Approximate values: calculated results with some random noise added.

Note that the approximate r2SCAN+rVV10 with HSE06 band edges conduction band discontinuity ΔEc (positive if higher in LaOBr) for the LaOBr/In2Se3-oct vdW heterojunction is about 3.20 eV.
Approximate r2SCAN+rVV10 with HSE06 band edges predicts the conduction band discontinuity ΔEc (positive if higher in PtSSe) for the PtSSe/In2Se3-oct vdW heterojunction to be about 1.31 eV.
Applied to Al on Zr's site next to Ti on Hf's site in HfZrO4 (Pc, an ordered alloy), approximate r2SCAN gives the association energy (> 0 is attractive) for Al_Zr^- + Ti_Hf^2- ⇌ (Al_Zr–Ti_Hf)^3- as about 0.02 eV.
For C substituting for Ge or Si at the Si0.5Ge0.5/Si(110) heterointerface (1.19×10¹⁴ atoms/cm²) (remark: the alloy is an ordered stand-in), we find the approximate r2SCAN energy change on moving the impurity from the main interface site to a substitutional site in the first silicon atomic layer to be about 0.00 eV.
We report the approximate r2SCAN+rVV10 separation energy per unit area for bilayer TiTeSe (remark: this method failed a lab check: work of separation) as 0.2 J m-2.
Within the approximate HSE06 + SOC approximation, the valence band discontinuity ΔEv (positive if higher in MgS0.1875Se0.8125) for MgS0.1875Se0.8125/CdS on InP(001) takes the value about -0.43 eV.
Q: What is the approximate HSE06 + SOC conduction band discontinuity ΔEc (positive if higher in Zn0.875Mg0.125S0.5Te0.5) for the interface of Mg0.9375Zn0.0625S with Zn0.875Mg0.125S0.5Te0.5, coherently strained to (110)-oriented GaAs? A: about -0.1 eV.
With exchange and correlation described by approximate HSE06, the Ec − ε(0/+) for a B–Ca defect pair (B_Al–Ca_Al) in wurtzite aluminum nitride (P63mc) is about 4.67 eV.
Approximate r2SCAN predicts the ε(0/+) − Ev for a N–Ti defect pair (N_C–Ti_Si) in 4H-silicon carbide to be 1.7 eV.
Entry for a Ge–N defect pair (Ge_Si–N_O) in quartz (silica) (P3221): approximate HSE06 ε(−/0) − Ev = about 3.7 eV.
Evaluating the ΔE_seg (bulk Si → interface) for the hydrogen interstitial defect at the interface formed by Si0.75Ge0.25 on the (001) face of silicon (1.69×10¹⁴ atoms/cm²) (remark: the alloy is an ordered stand-in) with approximate HSE06 gives 0.0 eV.
The approximate HSE06 association energy (> 0 is attractive) for neutral pair from neutral constituents for a Zr–Zr defect pair (Zr_Sc–Zr_Sc) in cubic scandium oxide (Ia-3) is about 0.75 eV.
The table lists the approximate HSE06 association energy (> 0 is attractive) for neutral pair from neutral constituents for a Ga–Zr defect pair (Ga_In–Zr_In) in bixbyite indium oxide (Ia-3) as 0.07 eV.
For reference, the approximate HSE06 Ec − ε(2−/−) for a C–vacancy defect pair (C_Si–v_N) in beta-silicon nitride (remark: C_Si–v_N can rearrange into a lower defect) is 1.08 eV.
Q: What is the approximate HSE06 E(solute at interface) − E(solute in bulk GaN) for the chlorine interstitial at the interface between AlN and the GaN(0001) substrate (2.85×10¹⁴ atoms/cm²)? A: -0.22 eV.
The short answer is that the approximate r2SCAN with HSE06 band edges p-type SBH for Sn on GaN(000-1) (remark: this method failed its lab check) is 2.46 eV.
This section concerns Ti solute in Cu at 900 K, whose Gibbs free energy of grain boundary segregation in approximate r2SCAN is about -0.46 eV.
For C on Si's site next to interstitial O in 4H-SiC (P63mc) (remark: C_Si–O_i(+1) can rearrange into a lower defect; C_Si–O_i can rearrange into a lower defect), the ε(0/+) − Ev expected from approximate r2SCAN is 0.44 eV.
